Surrogate-model predictions

estimated HSE06 predicts that F substituting for O directly beside one Li atom in an interstitial position in monoclinic HfO2 (P21/c) has a binding energy (positive if they attract) (F_O(+1) + Li_i(+1) → F_O–Li_i(+2)) of -0.19 eV.
estimated HSE06 gives F substituting for C paired with the Fe interstitial at nearest-neighbour distance in 4H-SiC (P63mc) a fixed-charge binding energy for F_C(0) + Fe_i(0) → F_C–Fe_i(0) of 1.96 eV.